At the ML-r2SCAN+U level, Mg5VSe6 (space group #12) (at 300 K) shows a median group velocity v_g of the heat carriers of 2.92 km s⁻¹.

According to ML-r2SCAN, Si2Se (space group #12) has a lightness (L*) of 62.1.

At the ML-r2SCAN+rVV10 with HSE06 band edges level, a Sr-on-Y antisite in SrY2Te4 (space group #62) (in the growth that favours it most) (remark: further charges may be stable) shows a formation energy E_f of the defect with charge 0 for a Fermi level at the top of the valence band of 1.01 eV.

According to ML-r2SCAN, Pd5GeSb2 (space group #140) has a density of states at the Fermi energy of 0.385 per eV per atom.

According to ML-r2SCAN+rVV10 with HSE06 band edges, a Fe-on-Se substitution in CsSeSiN (space group #62) (remark: further charges may be stable) has an E_CBM - E(0/1-) of 1.54 eV.

At the ML-r2SCAN level, Y2Pt3ZnGe4 (space group #115) shows a mass per unit volume of 10.2 g/cm³.

At the ML-r2SCAN+rVV10 level, CoSn2(101) deposited on RbI(100) shows an interfacial dipole energy of 0.88 eV.

At the ML-r2SCAN shifted to the HSE06 gap level, YMgF6 (space group #2) shows a birefringence (λ = 589 nm) of 0.73.

According to ML-r2SCAN, ScRu4CuHf2 (space group P4/mmm) has a reflectivity at the dip wavelength of 40.3 %.

At the ML-r2SCAN+rVV10 and r2SCAN level, ScSbSe3 (space group #11) shows an electron polaron binding energy E_p of 26 meV.

According to ML-HSE06, NaLiSc2Te4 (space group #5) has a predicted minimum direct band gap of 1.55 eV.

According to ML-r2SCAN, Bi2Ge4O11 (space group C2/c) (at 300 K) has a median mean free path of heat-carrying phonons of 16.3 nm.